# ML estimates for real and hypothetical materials

Q: What does ML-r²SCAN+rVV10 give for Cd(0001) on a Ta-terminated TaB2(0001) substrate (remark: this method failed a lab check)?
A: The work of separation is 2.90 J/m^2.

Q: What does ML-DFT (r2SCAN) give for a WIr/ZnO(000-1) stack?
A: The specific interfacial energy is 1.88 J/m^2.